A fitted model's guesses for possibly hypothetical materials (not calculations):

[ML-r2SCAN] Al10SiRh18Pb3 (space group P4/mmm): ε″ (interband, 2 eV) = 19.3
[ML-r2SCAN] Hf2ScN2 (space group C2/m): ε″ (interband, 2 eV) = 14.2
[ML-r2SCAN] AgCuIn2 (space group R-3m): ε″ (interband, 2 eV) = 20.5
[ML-r2SCAN] TiMoGaNb (space group P-6m2): ε″ (interband, 2 eV) = 26.1
[ML-r2SCAN] TiAlPdCu (space group I-4m2): ε″ (interband, 2 eV) = 15.3
[ML-r2SCAN] Ba2SrAg9Sb6 (space group I4mm): ε″ (interband, 2 eV) = 15.0
[ML-r2SCAN] AgAu4Fe2Si (space group R-3m): ε″ (interband, 2 eV) = 18.4
[ML-r2SCAN] LaPdAuSn (space group P-6m2): ε″ (interband, 2 eV) = 9.7
[ML-r2SCAN] BaRh12Sb6 (space group R-3m): ε″ (interband, 2 eV) = 21.4
[ML-r2SCAN+rVV10] ZrTeSe (space group C2/m): ε″ (interband, 2 eV) = 12.5
[ML-r2SCAN] Ca2RhPd3As4 (space group P-4m2): ε″ (interband, 2 eV) = 9.7
[ML-r2SCAN] Ni4ZnSi (space group Pnma): ε″ (interband, 2 eV) = 15.5
[ML-r2SCAN+rVV10] Nb2PtS7 (space group C2/m): ε″ (interband, 2 eV) = 7.2
[ML-r2SCAN] Nd3Fe12Si2Au (space group F-43m): ε″ (interband, 2 eV) = 22.7
[ML-r2SCAN] HfRhAg4Ga2 (space group P4/mmm): ε″ (interband, 2 eV) = 17.3
[ML-r2SCAN] Sr6Ag2Zn (space group Fmmm): ε″ (interband, 2 eV) = 5.70
[ML-r2SCAN] CaSr4Al5Sn (space group P-6m2): ε″ (interband, 2 eV) = 21.0
[ML-r2SCAN] SrIrPtHf2 (space group P4/nmm): ε″ (interband, 2 eV) = 13.4
[ML-r2SCAN] Sr6Pt5 (space group Immm): ε″ (interband, 2 eV) = 13.9
[ML-r2SCAN] Sr2MgZn2 (space group C2/c): ε″ (interband, 2 eV) = 7.4
[ML-r2SCAN] VZn2Cu6SnRh2 (space group P4/mmm): ε″ (interband, 2 eV) = 24.4
[ML-r2SCAN] YTi5N6 (space group C2/m): ε″ (interband, 2 eV) = 2.07
[ML-r2SCAN] BaMgSn4 (space group F-43m): ε″ (interband, 2 eV) = 15.4
[ML-r2SCAN] Al3ZnFe3 (space group P4/mbm): ε″ (interband, 2 eV) = 21.6